Learned estimates of DFT results:

Calculations on Ca2AgZn3Si4 (P-4m2) with ML-r2SCAN yield an interband ε2 (1 eV) of 17.8.